Machine-learning estimates (not first-principles results).

With ML-DFT (r2SCAN), we obtain for the (105) surface plane of In4SiTe3 (I4/mmm) a γ_surf of 0.28 J/m^2. With ML-RPBE, we obtain for the (211) surface plane of Ga2Co3 (P4/mbm) a ΔE_H (RPBE) of -0.51 eV. Calculations on the In0.125Al0.5625Ga0.3125N/AlN interface, (0001) orientation, at the in-plane lattice constant of GaN with ML-HSE06 + spin-orbit coupling (remark: this method failed a lab check) yield a valence band offset of the first layer with respect to the second layer of 0.27 eV. With ML-DFT (LDA), we obtain for Zr3InN2 (R-3) a predicted E_gap of 0.00 eV. Calculations on the (110) surface plane of Nb3GaO9 (Pmc2_1) (from the bulk band edges) with ML-r2SCAN+U yield a VBM depth below vacuum of 7.72 eV. With ML-r2SCAN+rVV10, we obtain for the (001) surface of CsRbAgAs (P21/m) a VBM depth below vacuum of 1.71 eV. With ML-DFT (r2SCAN), we obtain for ZnBi5Te4 (I4/m) an intrinsic resistivity at 300 K of 64 μΩ-cm. With ML-r2SCAN+rVV10, we obtain for Mo19S32 (R3m) a Drude plasma frequency of 0.61 eV. With ML-DFT (r2SCAN), we obtain for a neutral O vacancy defect in high-temperature tetragonal niobium oxide phosphate (O-rich) an E_f of 4.12 eV. With ML-r2SCAN+rVV10 with HSE06 band edges, we obtain for CrB(111) deposited on ilmenite-type CaSnO3(10-14) (remark: this method failed a lab check) a φBn of 0.91 eV. Calculations on SnRh2La2 (Immm) with ML-DFT (r2SCAN) yield a formation enthalpy of -0.85 eV atom⁻¹. With ML-DFT (r2SCAN), we obtain for NiB4O6F2 (P-1) a bulk modulus K of 46.6 GPa. With ML-DFT (r2SCAN), we obtain for ZnCd2Te3 (Cc) (temperature: 300) an isotope-pure κph at T = 300 K, averaged over directions (BTE, r2SCAN) of 4.4 W m-1 K-1. Calculations on amorphous Si36S38Se26 with ML-DFT (r2SCAN) (remark: a learned potential made the glass) yield a static dielectric constant of 5.24. With ML-DFT (r2SCAN), we obtain for the AlGaSb2(001)/Ni3Sn4 interface an interfacial energy of 0.71 J/m^2. Calculations on Co7(TeO3)4Br6 (C2/c) with ML-r2SCAN+U yield a shear modulus of elasticity of 18.2 GPa. With ML-hybrid DFT (HSE06), we obtain for Ga10As32Se58 glass (at.%) (remark: a learned potential made the glass) a predicted gap without tail states of 2.10 eV. Calculations on GaV3Ta2 (R-3m) with ML-DFT (r2SCAN) yield a bulk modulus K of 199 GPa. Calculations on SnO2–MgO glass (54 mol% SnO2, 46 mol% MgO) with ML-r2SCAN+rVV10 (remark: a learned potential made the glass) yield a mass density ρm of 5.39 g/cm^3. Calculations on TiO2–Sc2O3–SiO2 glass (49.4 mol% TiO2, 17.6 mol% Sc2O3, 32.9 mol% SiO2) with ML-DFT (r2SCAN) (remark: a learned potential made the glass) yield a predicted electronic gap counting tail states of 3.14 eV. With ML-DFT (r2SCAN), we obtain for Sc4Mg8P39I18Br9 (P-6m2) a formation enthalpy of -0.70 eV atom⁻¹. With ML-r2SCAN with HSE06 band edges, we obtain for an O self-interstitial in C30H38N6O4 (Pmm2) (under the most favorable growth conditions for the defect) (remark: further charges may be stable) a ΔHf (EF = E_VBM + Eg/2) of 1.89 eV. Calculations on the (001) surface plane of GaCaBa (C2/m) with ML-DFT (r2SCAN) yield a work function φ of 2.29 eV. With ML-RPBE, we obtain for the (101) surface plane of Ni2TbGeP (I4mm) an adsorption energy of OH calculated with the RPBE functional of -1.11 eV. With ML-r2SCAN+rVV10, we obtain for TiO2–HfO2–La2O3 glass (46.5 mol% TiO2, 45.4 mol% HfO2, 8.1 mol% La2O3) (remark: a learned potential made the glass) a formation energy per atom of -3.58 eV atom⁻¹. With ML-r2SCAN+rVV10 with HSE06 band edges, we obtain for the DyNiSb(110)/YF3(010) interface (remark: 4f levels left out) a valence band offset of the film with respect to the substrate of 7.04 eV. With an ML model of a dielectric-dependent hybrid + spin-orbit coupling, we obtain for PbSnO3/YSc0.5In0.5O3 on PbSnO3(001) (remark: this method failed a lab check) a conduction band offset of the second layer with respect to the first layer of 2.57 eV. With ML-DFT (r2SCAN), we obtain for a dilute P solute in Ti (titanium) (P6_3/mmc) a solution energy relative to the elemental solute of -1.82 eV. With an ML model of an optimally tuned hybrid with spin-orbit coupling, we obtain for BaSe (barium selenide) (P4_2/mmc) a predicted E_gap of 2.74 eV. With ML-HSE06 + spin-orbit coupling, we obtain for the InGaP (37.5% In)/In0.125Al0.875As0.6875P0.3125 interface, (001) orientation, at the in-plane lattice constant of GaAs (remark: this method failed a lab check) a valence band offset of the first layer with respect to the second layer of 0.14 eV. Calculations on Al(111) on La2SiO5(100) (X1 oxyorthosilicate structure) with ML-r2SCAN+rVV10 (remark: this method failed a lab check) yield an ideal work of separation of 0.99 J/m^2. Calculations on MoNiCa2O6 (Fm-3m) with ML-r2SCAN+U yield a formation enthalpy of -2.43 eV atom⁻¹.